## GaP (100) [F-43m] on a Cu2CdSnS4 (001) [I-42m] substrate
ML-r²SCAN+rVV10 results
remark: this method failed a lab check
ideal work of separation (W_sep): 1.59 J m⁻²

## Fe5Co11Si3Ir (Cmmm)
ML-DFT-r2SCAN results
modulus of rigidity: 115 GPa

## R-3m Ti5Al2C3(0001) on Fm-3m NaF(100)
ML-r²SCAN+rVV10 with HSE06 band edges results
remark: this method failed a lab check
n-SBH: 1.44 eV

## Hf2TiPdIn2Al3 (Amm2)
ML-DFT-r2SCAN results
Drude plasma frequency: 2.33 eV

## KNbO3/Ba0.5Sr0.5ZrO3 on Sr0.5Pb0.5SnO3(001)
an ML model of a dielectric-dependent hybrid+SOC results
remark: this method failed a lab check
conduction band offset ΔEc (positive if lower in KNbO3): 2.22 eV

## BeGe2P2 (I-4m2)
ML-r²SCAN+rVV10 results
conduction-band effective mass: 0.33 m_0

## Si70Fe30 glass (mass density 3.070 g cm⁻³)
ML-r²SCAN+rVV10 results
remark: a learned potential made the glass
formation energy per atom: 0.13 eV per atom

## AlAs0.25P0.75/GaP0.875Sb0.125 on GaP(110)
ML-HSE06+SOC results
remark: this method failed a lab check
conduction band offset ΔEc (positive if lower in AlAs0.25P0.75): 0.46 eV

## Ba5Pd2AlO11 (010) surface (Pnma)
ML-DFT-r2SCAN results
surface energy γ: 0.75 J m⁻²

## Fe3Cr (P4/nmm), (203) surface
ML-DFT-r2SCAN results
WF: 4.32 eV

## Ba2GaNbO6 (Fm-3m)
ML-DFT-r2SCAN results
static εr: 30.9

## Pt8Zn2Ga (C2/m)
ML-DFT-r2SCAN results
modulus of rigidity: 61 GPa

## Zr3GeO (132) surface (Cmcm)
ML-RPBE results
ΔE_H (RPBE): -1.22 eV

## CdZr on an a-ZrO2 substrate, with 7 O/nm² at the interface
ML-DFT-r2SCAN results
remark: a learned potential made the glass
unrelaxed work of separation: 3.68 J m⁻²

## β-Al1.25In0.25Ga0.5O3/β-(AlxGa1−x)2O3 (x = 0.75) heterostructure (substrate: β-Al0.25In0.25Ga1.5O3(010))
an ML model of a dielectric-dependent hybrid+SOC results
remark: this method failed a lab check
conduction band offset ΔEc (positive if lower in β-Al1.25In0.25Ga0.5O3): 0.68 eV

## silver, dilute solid solution of palladium
ML-DFT-r2SCAN results
enthalpy of solution from the pure element: -0.22 eV